1. rhombohedral Co7SiW4 (01-18) (R-3m): ML-r2SCAN meta-GGA vacuum work function 4.54 eV
2. CuHf2O2N2H10Cl2 (P-1): ML-r²SCAN+rVV10 and HSE06 static k value 6.7
3. Ti-terminated Ti2SnC(0001) (211 MAX structure) covered by Ru(0001): ML-r²SCAN+rVV10 (remark: this method failed a lab check) interfacial cleavage energy 5.67 J/m²
4. hexagonal BBa3O3P (P63/mmc), substitutional nitrogen impurity at the phosphorus site, at the chemical potential limit most favorable to the defect: ML-r²SCAN with HSE06 band edges (remark: further charges may be stable) energy of defect formation with the Fermi level at the gap centre 2.11 eV
5. orthorhombic Hf10S9Se6 (210) (Pmm2): ML-RPBE RPBE ΔE_ads(*O) -1.55 eV
6. LiLaOTe (P4/nmm): ML-r²SCAN+rVV10 estimated electronic band gap 2.50 eV
7. cubic CeClO4Ti (Pn-3m): ML-r²SCAN+U average electron effective mass 3.2 m0
8. trigonal Ga4Se3Te (P3m1), diffusion of interstitial gallium, ion charge: 1, path: the easiest: ML-r²SCAN on a learned potential's paths migration energy 0.53 eV
9. non-crystalline Si17Ga23S60: ML-r²SCAN+D3 (remark: a learned potential made the glass) estimated band gap Eg excluding band-tail states 2.50 eV
10. monoclinic Ba2Gd2O13Si4 (C2/c): ML-r²SCAN and HSE06 static k value 10.3
11. a-Al2O3 with a crystalline HfScC2 overlayer: ML-r2SCAN meta-GGA (remark: a learned potential made the glass) work of separation W_sep without relaxation 3.78 J/m²
12. triclinic C4H12B10O4 (P-1): ML-r2SCAN meta-GGA (remark: without LO-TO splitting) top zone-centre optical mode 3172 cm⁻¹